Estimates for ideal, clean interfaces

Cu(001) deposited on Ta-terminated Ta2N(0001) | ML-r²SCAN+rVV10 (remark: this method has passed no lab check, and failed one on pairs that react) | work of interfacial separation per unit area: 4.45 J/m²
Pnma GdGaO3(001) on Fm-3m SnTe(110) | ML-r²SCAN+rVV10 | interface separation energy: 0.52 J/m²
La4Ti3O12(10-14) grown on Rh2O3(100) | ML-r²SCAN+rVV10 | interface separation energy: 1.75 J/m²
Pm-3m NiAl(110) on Fm-3m Pt(100) | ML-r²SCAN+rVV10 | interface separation energy: 4.69 J/m²
FeAl6(001) grown on ScPtSb(110) | ML-r²SCAN+rVV10 (remark: this method failed a lab check: work of separation) | interface separation energy: 2.01 J/m²
YZn(100) grown on NbPd3(001) | ML-r²SCAN+rVV10 | interface separation energy: 3.48 J/m²
CaAg(001) grown on Si3Ge(112) [diamond structure (110)] | ML-r²SCAN+rVV10 (remark: this method failed a lab check: work of separation) | interface separation energy: 2.2 J/m²
Cr2AlC(10-10) grown on ThRh3(110) | ML-r²SCAN+rVV10 | interface separation energy: 3.25 J/m²
AgYTe2(101) grown on La2O2S(0001) | ML-r²SCAN+rVV10 | interface separation energy: 0.73 J/m²
Sb2Te3(0001) grown on hexagonal BN(0001) | ML-r²SCAN+rVV10 | interface separation energy: 0.27 J/m²
TiSi2(021) (Cmcm) grown on SiGe(110) | ML-r²SCAN+rVV10 (remark: this method failed a lab check: work of separation) | interface separation energy: 2.02 J/m²
ScNi2(100) grown on ZrTe2(0001) | ML-r²SCAN+rVV10 | interface separation energy: 1.65 J/m²
TmOI(001) grown on Bi2Ti4O11(100) | ML-r²SCAN+rVV10 | interface separation energy: 0.1 J/m²
cubic GeTe(110) grown on CuAlSe2(101) | ML-r²SCAN+rVV10 | interface separation energy: 0.56 J/m²
BaMgF4(010) grown on KSmS2(10-14) | ML-r²SCAN+rVV10 | interface separation energy: 0.68 J/m²
I4122 CdAs2(100) on P63mc CdS(10-10) | ML-r²SCAN+rVV10 | interface separation energy: 0.62 J/m²
Li(110) deposited on TiSi(110) | ML-r²SCAN+rVV10 (remark: this method has passed no lab check, and failed one on pairs that react) | work of interfacial separation per unit area: 1.79 J/m²
Mo3B2(201) grown on Cu2HgSiTe4(110) | ML-r²SCAN+rVV10 (remark: this method failed a lab check: work of separation) | interface separation energy: 2.08 J/m²
VRh3(111) grown on Ge4As2Te7(0001) | ML-r²SCAN+rVV10 (remark: this method failed a lab check: work of separation) | interface separation energy: 2.04 J/m²
Ru5Si3(010) grown on TiIr3(100) | ML-r²SCAN+rVV10 | interface separation energy: 5 J/m²
YZn(100) grown on Hf3Ge2(100) | ML-r²SCAN+rVV10 | interface separation energy: 3.28 J/m²
Co2MnAl(100) grown on HoTl(100) | ML-r²SCAN+rVV10 | interface separation energy: 3.49 J/m²
TbMg(100) grown on Sc2Se3(001) | ML-r²SCAN+rVV10 (remark: this method failed a lab check: work of separation) | interface separation energy: 1.93 J/m²
Fm-3m Au(100) on Fd-3m LuIr2(100) | ML-r²SCAN+rVV10 | interface separation energy: 3.47 J/m²